According to ML-r2SCAN+U, with HSE06's ε∞, FeTe (C2/c) has a total (electronic + ionic) dielectric constant of 13.